Estimates, from a fitted model

Columns: ML-estimated volume per atom [Å³]; ML-estimated bulk modulus K [GPa]; ML-estimated total thermal conductivity [W/(m K)]; ML-estimated enthalpy of formation from the elements [eV/atom]
Fe2Os3O8: 10.71 229 11 -1.22
AgAlSe4Zn2: 23.3 61 1.4 -0.78
AgSe2Br: 26.5 23.2 0.50 -0.21
Rb3CS3H: 27.6 14.9 0.75 -0.84
YbAgCO3F2: 12.19 79 2.1 -2.42
AlTeO3F: 12.57 54 2.4 -2.40
Co2Li4O5Rb2: 13.60 54 1.8 -1.71
Pr3SeI3: 34.7 29.6 3.0 -1.69